Neural-network predictions for known or invented materials (not simulated directly)

compound  symmetry  theory  refractive index at 589 nm (across c)
trigonal Pb₂(BO₃)F  P321  ML-r²SCAN shifted to the HSE06 gap  2.00
hexagonal Y₃ZnAlS₇  P6₃  ML-r²SCAN shifted to the HSE06 gap  2.56
Ca3Th3NpN8  R-3m  ML-r²SCAN shifted to the HSE06 gap  2.73
NaTmTe2  R-3m  ML-r²SCAN+rVV10 shifted to the HSE06 gap  2.96
trigonal LiBe₂NOF₆  P3₁21  ML-r²SCAN shifted to the HSE06 gap  1.44
CsSi  I41/acd  ML-r²SCAN shifted to the HSE06 gap  3.39
trigonal Fr₃NaAg₂Mo₃Cl₁₈  P312  ML-r²SCAN+U+rVV10 shifted to the HSE06 gap  1.82
tetragonal Na₃MnF₇  P4/mbm  ML-r²SCAN+U shifted to the HSE06 gap  1.53
tetragonal NaLiMgH₄  P4₁22  ML-r²SCAN shifted to the HSE06 gap + spin-orbit coupling  1.87
tetragonal ordered CuIn₀.₅Al₀.₅Te₂  I4̄2m  ML-r²SCAN+rVV10 shifted to the HSE06 gap  3.42
rhombohedral Tl₃K₂CuSb₂  R3̄m  ML-r²SCAN+rVV10 shifted to the HSE06 gap  4.93
Ca2AlSb(OH)12  P-3  ML-r²SCAN+rVV10 shifted to the HSE06 gap  1.64